Calculated results with some random noise added

| Compound | Symmetry | Case | Method | Remark | Result |
|---|---|---|---|---|---|
| wurtzite AlN | P63mc | one O atom in place of a host N atom as a nearest neighbour of the V_N defect | approximate HSE06 | - | defect-pair binding energy for O_N(-1) + v_N(-1) → O_N–v_N(-2) 1.26 eV |
| α-Al2O3 | - | Hf substituting for Al directly beside one Ge atom in place of a host Al atom | approximate HSE06 | some electrons of Ge_Al–Hf_Al(-4) may be the host's own; Ge_Al–Hf_Al(-4) may not be converged; the host may rearrange around Ge_Al–Hf_Al(-4); some electrons of Ge_Al(-3) may be the host's own | reaction energy gain for Ge_Al(-3) + Hf_Al(-1) → Ge_Al–Hf_Al(-4) 1.21 eV |
| α-GaN | - | Mg on Ga's site next to Mg on Ga's site | approximate HSE06 | - | neutral complex dissociation energy 0.07 eV |
| hafnon (HfSiO4) | - | Al on the Si site paired with an Al_Si substitution | approximate HSE06 | - | E(0/-2) − E_VBM 1.3 eV |